# Output of a DFT surrogate for possibly hypothetical materials

ML-r²SCAN run on Re₃In/amorphous Al₂O₃ (remark: a learned potential made the glass) finished: ideal work of separation with unrelaxed surfaces = 0.6 J/m²